Estimates from a network trained on simulations (not simulated directly):

When the β-AlIn0.25Ga0.75O3/β-(Al0.75In0.25)2O3 heterojunction on a (010) β-In0.25Ga1.75O3 substrate is calculated with an ML model of a dielectric-dependent hybrid + spin-orbit coupling (remark: this method failed a lab check), the valence band offset Ev(β-AlIn0.25Ga0.75O3) − Ev(β-Al1.5In0.5O3) is 0.17 eV. We ran an ML model of a dielectric-dependent hybrid + spin-orbit coupling on the β-(Al0.75In0.25)2O3/β-(Al0.375Ga0.625)2O3 heterojunction on a (−201) β-Al0.5Ga1.5O3 substrate (remark: this method failed a lab check) and found that its valence band offset Ev(β-Al1.5In0.5O3) − Ev(β-Al0.75Ga1.25O3) is 0.12 eV. When the BaZr0.75Ti0.25O3/Sr0.5Pb0.5HfO3 heterojunction on a (001) Ba0.5Ca0.5Zr0.5Hf0.5O3 substrate is calculated with an ML model of a dielectric-dependent hybrid + spin-orbit coupling (remark: this method failed a lab check), the valence band offset Ev(BaZr0.75Ti0.25O3) − Ev(Sr0.5Pb0.5HfO3) is -0.88 eV. When the β-Al0.75In0.25GaO3/β-AlGaO3 heterojunction on a (010) β-Al0.25Ga1.75O3 substrate is calculated with an ML model of a dielectric-dependent hybrid + spin-orbit coupling (remark: this method failed a lab check), the valence band offset Ev(β-Al0.75In0.25GaO3) − Ev(β-AlGaO3) is 0.03 eV. We ran an ML model of a dielectric-dependent hybrid + spin-orbit coupling on the SrSn0.5Ti0.5O3/KNb0.5Sb0.5O3 heterojunction on a (001) Ba0.5Sr0.5Zr0.5Ti0.5O3 substrate (remark: this method failed a lab check) and found that its valence band offset Ev(SrSn0.5Ti0.5O3) − Ev(KNb0.5Sb0.5O3) is -0.03 eV. We ran an ML model of a dielectric-dependent hybrid + spin-orbit coupling on the β-AlIn0.5Ga0.5O3/β-AlGaO3 heterojunction on a (010) β-Al0.5Ga1.5O3 substrate (remark: this method failed a lab check) and found that its valence band offset Ev(β-AlIn0.5Ga0.5O3) − Ev(β-AlGaO3) is 0.00 eV. We ran an ML model of a dielectric-dependent hybrid + spin-orbit coupling on KTaO3/Sr0.5Pb0.5HfO3 on SrTiO3(001) (remark: this method failed a lab check) and found that its valence band offset Ev(KTaO3) − Ev(Sr0.5Pb0.5HfO3) is -1.17 eV. When the Ba0.5Sr0.5Zr0.5Ti0.5O3/strontium stannate heterojunction on a (001) BaSnO3 substrate is calculated with an ML model of a dielectric-dependent hybrid + spin-orbit coupling (remark: this method failed a lab check), the valence band offset Ev(Ba0.5Sr0.5Zr0.5Ti0.5O3) − Ev(SrSnO3) is 0.50 eV. We ran an ML model of a dielectric-dependent hybrid + spin-orbit coupling on the Sr0.5Ca0.5HfO3/strontium hafnate heterojunction on a (001) KNb0.75Sb0.25O3 substrate (remark: this method failed a lab check) and found that its valence band offset Ev(Sr0.5Ca0.5HfO3) − Ev(SrHfO3) is 0.01 eV. When the lanthanum indate/lanthanum indate heterojunction on a (001) LaInO3 substrate is calculated with an ML model of a dielectric-dependent hybrid + spin-orbit coupling (remark: this method failed a lab check), the valence band offset Ev(first layer) − Ev(second layer) is 0.02 eV. We ran an ML model of a dielectric-dependent hybrid + spin-orbit coupling on β-Al0.75Ga1.25O3/β-Al1.25Ga0.75O3 on β-Al0.5Ga1.5O3(−201) (remark: this method failed a lab check) and found that its valence band offset Ev(β-Al0.75Ga1.25O3) − Ev(β-Al1.25Ga0.75O3) is 0.17 eV. When the β-Al1.25In0.25Ga0.5O3/β-(Al0.25Ga0.75)2O3 heterojunction on a (−201) β-Al0.5In0.25Ga1.25O3 substrate is calculated with an ML model of a dielectric-dependent hybrid + spin-orbit coupling (remark: this method failed a lab check), the valence band offset Ev(β-Al1.25In0.25Ga0.5O3) − Ev(β-Al0.5Ga1.5O3) is -0.12 eV. When Sr0.5Pb0.5Zr0.25Ti0.75O3/SrSnO3 on BaHf0.75Sn0.25O3(001) is calculated with an ML model of a dielectric-dependent hybrid + spin-orbit coupling (remark: this method failed a lab check), the valence band offset Ev(Sr0.5Pb0.5Zr0.25Ti0.75O3) − Ev(SrSnO3) is 1.34 eV. We ran an ML model of a dielectric-dependent hybrid + spin-orbit coupling on the potassium niobate/lead hafnate heterojunction on a (001) LaGa0.25Sc0.75O3 substrate (remark: this method failed a lab check) and found that its valence band offset Ev(KNbO3) − Ev(PbHfO3) is -0.69 eV. When the NaTa0.5Sb0.5O3/sodium niobate heterojunction on a (001) SrHf0.25Ti0.75O3 substrate is calculated with an ML model of a dielectric-dependent hybrid + spin-orbit coupling (remark: this method failed a lab check), the valence band offset Ev(NaTa0.5Sb0.5O3) − Ev(NaNbO3) is -0.54 eV. When the silver niobate/Ba0.5Ca0.5Hf0.75Ge0.25O3 heterojunction on a (001) Sr0.5Ca0.5HfO3 substrate is calculated with an ML model of a dielectric-dependent hybrid + spin-orbit coupling (remark: this method failed a lab check), the valence band offset Ev(AgNbO3) − Ev(Ba0.5Ca0.5Hf0.75Ge0.25O3) is 1.19 eV. We ran an ML model of a dielectric-dependent hybrid + spin-orbit coupling on the CaZr0.5Ge0.5O3/BiAlO3 heterojunction on a (001) Ba0.5Pb0.5ZrO3 substrate (remark: this method failed a lab check) and found that its valence band offset Ev(CaZr0.5Ge0.5O3) − Ev(BiAlO3) is -0.92 eV. When the YAl0.25In0.75O3/KTa0.5Nb0.5O3 heterojunction on a (001) PrScO3 substrate is calculated with an ML model of a dielectric-dependent hybrid + spin-orbit coupling (remark: this method failed a lab check), the valence band offset Ev(YAl0.25In0.75O3) − Ev(KTa0.5Nb0.5O3) is -0.07 eV. We ran an ML model of a dielectric-dependent hybrid + spin-orbit coupling on the β-Ga2O3/β-(Al0.125Ga0.875)2O3 heterojunction on a (−201) β-Al1.25In0.25Ga0.5O3 substrate (remark: this method failed a lab check) and found that its valence band offset Ev(β-Ga2O3) − Ev(β-Al0.25Ga1.75O3) is 0.02 eV. We ran an ML model of a dielectric-dependent hybrid + spin-orbit coupling on β-Ga2O3/β-Al1.5Ga0.5O3 on β-Al1.5Ga0.5O3(001) (remark: this method failed a lab check) and found that its valence band offset Ev(β-Ga2O3) − Ev(β-Al1.5Ga0.5O3) is 0.30 eV. We ran an ML model of a dielectric-dependent hybrid + spin-orbit coupling on the β-AlIn0.25Ga0.75O3/β-Al0.75In0.5Ga0.75O3 heterojunction on a (−201) β-Al0.75Ga1.25O3 substrate (remark: this method failed a lab check) and found that its valence band offset Ev(β-AlIn0.25Ga0.75O3) − Ev(β-Al0.75In0.5Ga0.75O3) is -0.37 eV. When the PbTi0.25Ge0.75O3/SrHf0.25Ti0.75O3 heterojunction on a (001) LSAT substrate is calculated with an ML model of a dielectric-dependent hybrid + spin-orbit coupling (remark: this method failed a lab check), the valence band offset Ev(PbTi0.25Ge0.75O3) − Ev(SrHf0.25Ti0.75O3) is 0.97 eV. We ran an ML model of a dielectric-dependent hybrid + spin-orbit coupling on the CaSn0.75Ti0.25O3/K0.5Na0.5NbO3 heterojunction on a (001) PrScO3 substrate (remark: this method failed a lab check) and found that its valence band offset Ev(CaSn0.75Ti0.25O3) − Ev(K0.5Na0.5NbO3) is -0.61 eV. We ran an ML model of a dielectric-dependent hybrid + spin-orbit coupling on the β-(In0.25Ga0.75)2O3/β-Al0.5In0.5GaO3 heterojunction on a (010) β-Al0.25Ga1.75O3 substrate (remark: this method failed a lab check) and found that its valence band offset Ev(β-In0.5Ga1.5O3) − Ev(β-Al0.5In0.5GaO3) is -0.17 eV. When the β-(Al0.125Ga0.875)2O3/β-Ga2O3 heterojunction on a (001) β-AlIn0.25Ga0.75O3 substrate is calculated with an ML model of a dielectric-dependent hybrid + spin-orbit coupling (remark: this method failed a lab check), the valence band offset Ev(β-Al0.25Ga1.75O3) − Ev(β-Ga2O3) is 0.00 eV. When the La0.5Bi0.5ScO3/silver tantalate heterojunction on a (001) SrTiO3 substrate is calculated with an ML model of a dielectric-dependent hybrid + spin-orbit coupling (remark: this method failed a lab check), the valence band offset Ev(La0.5Bi0.5ScO3) − Ev(AgTaO3) is 0.33 eV. We ran an ML model of a dielectric-dependent hybrid + spin-orbit coupling on the potassium tantalate/strontium zirconate heterojunction on a (001) Ba0.5Pb0.5TiO3 substrate (remark: this method failed a lab check) and found that its valence band offset Ev(KTaO3) − Ev(SrZrO3) is 0.23 eV. When the lead titanate/calcium zirconate heterojunction on a (001) LSAT substrate is calculated with an ML model of a dielectric-dependent hybrid + spin-orbit coupling (remark: this method failed a lab check), the valence band offset Ev(PbTiO3) − Ev(CaZrO3) is 1.57 eV. We ran an ML model of a dielectric-dependent hybrid + spin-orbit coupling on the barium stannate/lanthanum yttrium oxide heterojunction on a (001) LaInO3 substrate (remark: this method failed a lab check) and found that its valence band offset Ev(BaSnO3) − Ev(LaYO3) is -0.47 eV. We ran an ML model of a dielectric-dependent hybrid + spin-orbit coupling on the lanthanum aluminate/PbZr0.75Sn0.25O3 heterojunction on a (001) LaAlO3 substrate (remark: this method failed a lab check) and found that its valence band offset Ev(LaAlO3) − Ev(PbZr0.75Sn0.25O3) is -1.03 eV. We ran an ML model of a dielectric-dependent hybrid + spin-orbit coupling on the lead metastannate/strontium zirconate heterojunction on a (001) SrSnO3 substrate (remark: this method failed a lab check) and found that its valence band offset Ev(PbSnO3) − Ev(SrZrO3) is 1.03 eV. When AgTaO3/PbZr0.75Ti0.25O3 on KNbO3(001) is calculated with an ML model of a dielectric-dependent hybrid + spin-orbit coupling (remark: this method failed a lab check), the valence band offset Ev(AgTaO3) − Ev(PbZr0.75Ti0.25O3) is -0.37 eV.